Estimates, from a fitted model

For each compound: ML-estimated Debye characteristic temperature [K]; ML-estimated bulk modulus [GPa]; ML-estimated highest phonon frequency [cm⁻¹]; ML-estimated shear modulus G [GPa]; ML-estimated melting point T_m [K]
Ru0.4V2.6 is 446 193 300 70 2009
intermetallic La3Rh is 139 38.8 140 12.1 1026
intermetallic SrLa4 is 144 21.5 110 12.5 1111
Ta0.94Zr0.06 is 261 195 210 67 3005
intermetallic V3Sn6.71Ga0.29 is 281 82 250 51 1112
SrZn2O2 is 385 94 520 52 1629
strontium magnesium indium nitride (SrMg2In2N4) is 427 109 650 64 1634
intermetallic Y0.16Nb0.84 is 245 133 220 31.8 1997
Cr1.92Mn0.08GeC is 478 174 620 83 1603
La0.88Ca2.12Te4 is 202 40.5 200 20.8 1559
intermetallic Tm9Sn10Co10 is 284 102 240 49.7 1555
BaAg2SiTe3S is 160 34.2 450 13.8 1123
ordered Cd0.5Zn0.5GeP2 is 381 79 390 43.1 1138
cesium lithium gallium arsenide (Cs2LiGaAs2) is 194 24.3 350 15.9 1034
intermetallic ZrCd2 is 245 88 190 42.0 1315
potassium osmium oxide (KOsO3) is 414 138 670 67 1596
Sn3Ti is 255 81 210 37.9 1089
K8Ge2Bi2Se11 is 163 19.4 280 9.7 962
Ta2V1.81Si2.19 is 462 210 490 125 2522
Nb0.49Zr0.51 is 192 121 210 23.9 1947
hafnium aluminum germanide (HfAlGe) is 346 116 350 70 1812
europium silver tin selenide (EuAg2SnSe4) is 158 38.5 230 14.9 1103
intermetallic SrAgRu is 203 76 210 29.3 1170
intermetallic YRhIn is 236 99 200 34.2 1579